Approximate values from a learned model for real and hypothetical materials (not first-principles results)

We ran ML-r2SCAN on barium dissolved at low concentration in bcc V and found that its heat of solution from its element is 5.44 eV.
We ran ML-r2SCAN on a dilute Si solute in Zr (P63/mmc) and found that its heat of solution from its element is -0.98 eV.
When amorphous Ga10Ge16Te74 is calculated with ML-r2SCAN+D3 (remark: a learned potential made the glass), the formation energy is -0.01 eV/atom.
When BC₇Li (Pnma, #62) is calculated with ML-r2SCAN, the shear modulus is 101 GPa.
We ran ML-r2SCAN with HSE06 band edges on a Ti₃Pd₅/diamond(111) Schottky contact (remark: this method failed a lab check) and found that its electron barrier is 3.90 eV.
When RbIn5S8 (P21/c) is calculated with ML-r2SCAN+rVV10, the estimated band gap is 1.86 eV.
We ran ML-r2SCAN on intermetallic Mg₁₂Co₃Ir₁₆Rh (C2/m, #12) and found that its estimated band gap is 0.00 eV.
When ZnGa11Mo3O24 (Cm) is calculated with ML-r2SCAN, the shear modulus is 73 GPa.
When amorphous Se59Sr41 oxynitride with 12% N is calculated with ML-r2SCAN (remark: a learned potential made the glass), the formation energy is -2.02 eV/atom.
We ran ML-r2SCAN+rVV10 on single-layer GeS in contact with Cd(0001) and found that its unrelaxed work of separation is 0.50 J/m².
We ran ML-r2SCAN with hybrid band edges on amorphous Ta0.9Zr0.1O2.45 on GaN (remark: a learned potential made the glass; this method failed a lab check) and found that its electron barrier is 1.26 eV.
When a Cu(111) contact to SiO₂(001) [I4̄2d] is calculated with ML-r2SCAN+rVV10 with HSE06 band edges (remark: this method failed a lab check), the electron barrier is 3.54 eV.
When amorphous ZrSnO4 on GaN is calculated with ML-r2SCAN with hybrid band edges (remark: a learned potential made the glass; this method failed a lab check), the electron barrier is -0.01 eV.
When Zr₀.₈₉La₀.₁₁O₀.₉₉N₀.₆₃ glass is calculated with ML-r2SCAN+rVV10 (remark: a learned potential made the glass), the formation energy is -2.86 eV/atom.
When ZnAl₂O₄(001) covered by Ir(001) is calculated with ML-r2SCAN+rVV10 (remark: this method failed a lab check), the work of separation is 1.34 J/m².
We ran ML-r2SCAN+rVV10 on ordered NiSr₁.₅Ca₀.₅MgSi₂O₈ (P3m1, #156) and found that its formation energy is -2.98 eV per atom.